Crystal & Space group & Case & Theory & Result \\
\hline
orthorhombic TlCl$_{3}$ & Pnma & (100) surface plane, from the bulk band edges & ML-r²SCAN & E$_{vac}$ − E$_{CBM}$ 6.65 eV \\
orthorhombic PrNbO$_{4}$ & Cmc2$_{1}$ & T = 300 K & ML-r²SCAN & phonon frequency at which cumulative κ$_{lat}$ reaches 50% of the total 85.7 cm⁻¹ \\
PbGe(VO4)2 & C2/c & - & ML-r²SCAN & estimated smallest direct gap including spin–orbit coupling (SOC) 3.07 eV \\
cubic HfCu$_{6}$In & Pm$\bar{3}$ & - & ML-r²SCAN & imaginary part of the interband dielectric function at 2 eV 29.0 \\
tetragonal Mg$_{2}$(N$_{3}$)Br & P4/mbm & - & ML-r2SCAN+rVV10 & vibrational contribution to the free energy at 100 K 74.9 meV/atom \\
RuNi3 & Pm-3m & - & ML-r²SCAN & average interband ε₂ between 800 and 2500 nm 61.8 \\
cubic Co$_{2}$ZrGa & Fm$\bar{3}$m & - & ML-r²SCAN & modulus of the electron spin polarization P(E$_{F}$) 0.0 % \\
Ga3BN4 & Cm & - & ML-r2SCANh & calculated density 5.74 g/cm³ \\
Ca3Sr & Cmcm & - & ML-r²SCAN & ρ × λ (worst axis) 23.5 ×10⁻¹⁶ Ω m² \\
orthorhombic Ca$_{26}$Al$_{2}$In$_{19}$Si$_{3}$ & Cmmm & - & ML-r²SCAN & elastic modulus c$_{13}$ 24 GPa \\
hexagonal NaSb$_{3}$F$_{10}$ & P6$_{3}$ & T = 300 K & ML-r2SCAN+U & c-axis phonon thermal conductivity k$_{ph}$ 0.77 W/m-K \\
monoclinic Pd(SeO$_{3}$)$_{2}$ & P2$_{1}$/c & T = 300 K & ML-r²SCAN & κ$_{L}$ at 100 nm grain size 6.5 W/m-K \\